# Machine-learning estimates for possibly hypothetical materials (not calculations)

ML-r2SCAN and r2SCAN+rVV10 predicts that CaY2HfSe6 in P21/c has a total (electronic + ionic) dielectric constant of 18.9.
ML-r2SCANh gives Ag2HgSnS4 in Pmn21 a total (electronic + ionic) dielectric constant of 11.7.